Task: estimate the ML-r2SCAN+rVV10 result for Ge and Y on each other's sites in RbYGeS3 in P21/m (charge: 0).
Answer: total energy change on exchanging the positions of two nearby atoms 1.9 eV

Q: What does ML-r2SCAN with hybrid band edges give for a-B₀.₇Hf₀.₃ON₀.₄₃/4H-SiC (remark: a learned potential made the glass; this method failed a lab check)?
A: The conduction-edge offset (insulator minus the semiconductor) is 1.8 eV.

Q: What does ML-r2SCAN+rVV10 give for Ba₂LuGaSe₅ in I4̄2d?
A: The hole effective mass mp* is 0.9 m_e.

Task: estimate the ML-r2SCAN with HSE06 band edges result for MgAg on 3C-SiC(110) (remark: this method failed a lab check).
Answer: electron Schottky barrier 0.7 eV

Q: What does ML-HSE06 give for the Gd_Ca defect in grossite (CaAl₄O₇) (remark: further charges may be stable; 4f levels left out)?
A: The transition level ε(1+/0) measured from the VBM is 5.8 eV.

Q: What does ML-r2SCAN give for LaZr2Pt2 in P4/mbm?
A: The Drude plasma energy ħΩ_p is 3.3 eV.

Q: What does ML-HSE06 give for Ca2HgAs2 in Pnma?
A: The predicted bandgap is 0.7 eV.

Q: What does ML-r2SCAN give for Y₃PtRh₃ in Imm2?
A: The Drude plasma energy ħΩ_p is 3.1 eV.

Q: What does ML-r2SCAN+rVV10 with HSE06 band edges give for R-3m Pt2Te3(0001) on Pmc21 AlGaN2(010) [wurtzite (10-10)] (remark: this method failed a lab check)?
A: The electron Schottky barrier is 2.5 eV.

Task: estimate the ML-HSE06 + SOC result for the Ge/Hg₀.₃₁₂₅Zn₀.₆₈₇₅Se interface grown on InP(001) (remark: this method failed a lab check).
Answer: electron barrier from the first layer into the second layer -0.1 eV

Task: estimate the ML-r2SCAN+rVV10 result for Al₀.₆₉H₀.₃₁ glass (2.581 g/cm3) (remark: a learned potential made the glass).
Answer: energy of formation 0.1 eV atom⁻¹

Q: What does ML-r2SCAN+rVV10 give for P₈H₁₁As₅O₄ in P1̄?
A: The hole effective mass mp* is 2.1 m_e.

Task: estimate the ML-r2SCAN+rVV10 result for a trigonal Sb₂Te(0001)/trigonal La₂O₂Se(011̄1) junction, fit 2 (remark: this method failed a lab check).
Answer: ideal work of separation (W_sep) 0.4 J m-2

Task: estimate the ML-r2SCAN with hybrid band edges result for a-Ca₀.₉B₀.₁O₁.₀₅/InP (remark: a learned potential made the glass; this method failed a lab check).
Answer: conduction-edge offset (insulator minus the semiconductor) 2.2 eV

Task: estimate the ML-r2SCAN result for Sc₂RuSi₂ in C2/m.
Answer: bulk modulus B 130 GPa

Task: estimate the ML-r2SCAN+rVV10 result for the Sc₃Hf₂Bi₃ (101̄0) surface in P6₃/mcm.
Answer: surface energy γ 1.1 J m-2

Task: estimate the ML-r2SCAN+rVV10 result for the TiSe₂ bilayer (remark: this method failed a lab check).
Answer: work of adhesion (Wad) 0.33 J m-2

Q: What does ML-DD-RSH-CAM with spin-orbit coupling give for AgCO2N3 in Pbcm?
A: The predicted bandgap is 5.6 eV.

Task: estimate the ML-r2SCAN result for the La₃FeGaS₇ (213̄0) surface in P6₃.
Answer: ionization energy 4.0 eV

Task: estimate the ML-r2SCAN result for non-crystalline Zn₀.₄Ni₀.₃₆Si₀.₂₄ (remark: a learned potential made the glass; the modulus is about 15% above a fully relaxed glass's).
Answer: modulus of elasticity 112 GPa

Task: estimate the ML-PBEsol+U result for Cs₃Cu₆SiIrO₅ in C2/c.
Answer: high-frequency dielectric constant 4.9

Task: estimate the ML-r2SCAN result for non-crystalline Co₀.₆Zr₀.₂Nb₀.₁₃Y₀.₀₇ (remark: a learned potential made the glass).
Answer: density (d) 7.9 g/cm³

Q: What does ML-HSE06 + SOC give for the In₀.₅₆₂₅Al₀.₄₃₇₅P/Si₀.₃₁₂₅Ge₀.₆₈₇₅ interface grown on GaP(001) (remark: this method failed a lab check)?
A: The electron barrier from the first layer into the second layer is 0.1 eV.

Q: What does ML-DD-RSH-CAM give for the Al_Mg defect in Mg₂Si in Fm3̄m (remark: further charges may be stable)?
A: The transition level ε(0/1-) measured from the VBM is 0.8 eV.